amorphous La0.5Zr0.43Hf0.07O1.75 by ML-r²SCAN+rVV10 (remark: a learned potential made the glass) => formation energy -3.74 eV/atom
orthorhombic CaYPtPd (Amm2, no. 38) by ML-r2SCAN => energy of formation -0.99 eV/atom
amorphous Al8Se60S32 by ML-r²SCAN+rVV10 (remark: a learned potential made the glass) => formation energy -0.05 eV/atom
SrGa (Cmcm), (010) surface by ML-r²SCAN+rVV10 => surface energy 0.45 J/m2
orthorhombic Ba13Sr4Te3As6O5(100) slab (Pnma, no. 62) by ML-r2SCAN => surface energy 0.52 J/m2
amorphous Al0.65Zr0.27Ti0.08O1.68 by ML-r2SCAN (remark: a learned potential made the glass) => static dielectric constant 13.6
Rb2NaGaP2 (Cmmm) by ML-r2SCAN => energy of formation -0.57 eV/atom
tetragonal SrSn12 (I4/mmm, no. 139) by ML-r2SCAN => bulk modulus 44.9 GPa
TlF(100) with a SiTe2(01-11) overlayer by ML-r²SCAN+rVV10 with HSE06 band edges (remark: this method failed a lab check) => electron barrier 2.25 eV
bilayer IrCrTe4 by ML-r²SCAN+rVV10 (remark: this method failed a lab check) => work of separation 0.552 J/m²
2L-PbPCd3 by ML-r²SCAN+rVV10 (remark: this method failed a lab check) => work of separation 0.401 J/m²
monoclinic Sr2MgGa (P21/m, no. 11) by ML-r2SCAN => energy of formation -0.24 eV/atom
C2221 Y3TaO7(100) on P-3m1 Ba3MgNb2O9(01-11) by ML-r²SCAN+rVV10 with HSE06 band edges => valence offset (film less substrate) 0.43 eV
cubic Mg4Sb6O19 (I23, no. 197) by ML-r2SCAN => bulk modulus 119 GPa
cubic BiRhTe (P213, no. 198) by ML-r²SCANh => energy of formation -0.48 eV/atom
hexagonal GdIrIn (P-62m, no. 189) by ML-r2SCAN => predicted band gap 0.00 eV